Approximate values: calculated results with some random noise added.

System: cubic calcium oxide (100) on a kesterite CZTS(001) substrate; functional: approximate r2SCAN+rVV10 with HSE06 band edges; band offset CBM(CaO) − CBM(Cu₂ZnSnS₄): about 1.99 eV.
Next is the Ti_Hf-Oᵢ complex in monoclinic hafnium dioxide (P2₁/c), where approximate HSE06 puts the binding energy (Fermi level in the middle of the gap, energy released on pairing) at about 0.06 eV.
The entry for a vacancy of O next to a vacancy of Zr in monoclinic ZrO2 (P21/c) records the approximate r2SCAN relative energy of the most stable configuration found at 4.57 Å separation (q = -2, closest pair set to zero) as about 1.7 eV.
Method: approximate HSE06 + SOC; property: band offset VBM(Al₀.₈₇₅Ga₀.₁₂₅N) − VBM(Al₀.₇₅Ga₀.₂₅N); structure: the Al₀.₈₇₅Ga₀.₁₂₅N/Al₀.₇₅Ga₀.₂₅N heterojunction, coherently strained to (101̄0)-oriented AlN (remark: this method failed a lab check: barrier for holes); value: about -0.1 eV.
The entry for He hopping between interstitial positions in fcc aluminium records the approximate r2SCAN migration barrier for 3D diffusion as about 0.20 eV.
The approximate HSE06 result for the bulk-to-interface segregation energy ΔE_seg (GaAs bulk reference) of P incorporated on the As sublattice at the Al₀.₅Ga₀.₅As-on-GaAs(001) interface (1.56×10¹⁴ cm⁻²) is -0.07 eV.
With the approximate r2SCAN+rVV10 functional, the separation work for cubic ceria(111) deposited on rhombohedral strontium nitride iodide (0001) works out to about 0.38 J m-2.
If you need the transition level ε(+3/+5) measured from the VBM for the Al_Hf-C_O complex in ordered Hf₀.₅Zr₀.₅O₂ (Pc, modeled as an ordered alloy) (remark: the host may rearrange around Al_Hf–C_O(+5); Al_Hf–C_O(+5) may not be converged), approximate r2SCAN gives about 1.97 eV.
Checked the approximate r2SCAN activation energy for diffusion for the Mo–vacancy pair moving on the Al sublattice in fcc aluminium and got 3.55 eV.
For a system consisting of cubic YPt₃(100) deposited on tetragonal CuAu(001), the approximate r2SCAN+rVV10 separation work is about 5.00 J m-2.
We consider the platinum diselenide/titanium nitride bromide vdW heterojunction, for which the approximate r2SCAN+rVV10 with HSE06 band edges band offset CBM(PtSe₂) − CBM(TiNBr) is 0.77 eV.
For the aluminum dopant replacing silicon at site 4 of atomic plane 3 (coordinated by 4 Si) at the interface between silicon and amorphous Ti₀.₃₃Si₀.₆₇, sample 2, the electron Schottky barrier shift Δφ_Bn expected from approximate HSE06 + SOC is 0.47 eV.
Approximate r2SCAN ΔE for impurity transfer (bulk Ge → bulk Si₀.₅Ge₀.₅) for substitutional Ga on Ge or Si sites at the Si₀.₅Ge₀.₅/Ge(001) interface (1.55×10¹⁴ cm⁻²) (remark: the alloy is an ordered stand-in): 0.28 eV.
In this work, the band offset VBM(PdSe₂) − VBM(SnS) for SnS on PdSe2 (remark: this method failed a lab check: barrier for holes) at the approximate r2SCAN+rVV10 with HSE06 band edges level is about -0.4 eV.
Next is Be on Al's site next to a vacancy of As in zinc-blende AlAs (F-43m), where approximate r2SCAN puts the metastable transition level ε(0/+1) measured from the VBM at about 0.81 eV.
For the PtTeSe/PtSeTe vdW heterojunction, the band offset CBM(PtTeSe) − CBM(PtSeTe) expected from approximate r2SCAN+rVV10 with HSE06 band edges is -0.6 eV.
As for the Sr_Zr-Ta_Zr complex in m-zirconium oxide (remark: the host may rearrange around Sr_Zr(0)), the binding energy (neutral pair from neutral constituents, energy released on pairing) with approximate HSE06 comes out at 3.47 eV.
Applied to the Fᵢ-Hᵢ complex in alpha-quartz silicon(IV) oxide (remark: F_i can rearrange into a lower defect), approximate HSE06 gives the binding energy (neutral pair from neutral constituents, energy released on pairing) as 6.0 eV.
